Task: estimate the ML-r²SCAN result for a (011)-oriented Y6Pt2C surface in P21/c, #14.
Answer: surface energy 1.13 J/m2

Task: estimate the ML-r²SCAN result for a (0001)-oriented Zr2Pt3Ge surface in R-3m, #166.
Answer: surface energy 1.50 J/m2